{"compound": "Sc₅Ti₃P₈", "space_group": "R3̄m", "method": "ML-DFT (r2SCAN)", "mean linear CTE at room temperature [×10⁻⁶ K⁻¹]": 9.6}
{"compound": "CdZn₂GeAs₂Te₂", "space_group": "P4̄m2", "method": "ML-G0W0 with spin-orbit coupling", "estimated band-gap energy [eV]": 0.56}
{"compound": "Ca₃MgBi₂I₂ (133̄) surface", "space_group": "Cc", "method": "ML-RPBE", "E_ads(H) from RPBE [eV]": 0.39}
{"compound": "Ge₀.₉₄Al₀.₀₆O₁.₄₃₃N₀.₃₅₈ glass", "method": "ML-DFT (r2SCAN)", "remark": "a learned potential made the glass", "static relative permittivity εr": 7.6}
{"compound": "InₓGa₁₋ₓSb (x = 0.375)/In₀.₄₃₇₅Al₀.₅₆₂₅As₀.₇₅P₀.₂₅ (substrate: GaSb(001))", "method": "ML-HSE06 + spin-orbit coupling", "remark": "this method failed a lab check", "valence band offset of In₀.₃₇₅Ga₀.₆₂₅Sb with respect to In₀.₄₃₇₅Al₀.₅₆₂₅As₀.₇₅P₀.₂₅ [eV]": 0.87}
{"compound": "AlₓGa₁₋ₓSb (x = 0.125)/Al₀.₃₇₅Ga₀.₆₂₅As₀.₆₂₅Sb₀.₃₇₅ (substrate: GaSb(110))", "method": "ML-HSE06 + spin-orbit coupling", "remark": "this method failed a lab check", "conduction band offset of Al₀.₃₇₅Ga₀.₆₂₅As₀.₆₂₅Sb₀.₃₇₅ with respect to Al₀.₁₂₅Ga₀.₈₇₅Sb [eV]": -0.49}
{"compound": "ScSbS₃", "space_group": "R3̄m", "method": "ML-HSE06+D3", "estimated band-gap energy [eV]": 1.48}
{"compound": "1L-BiOBr/ruthenium aluminide (110)", "method": "ML-r²SCAN+rVV10 with HSE06 band edges", "remark": "this method failed a lab check", "n-type Schottky barrier height [eV]": -0.44}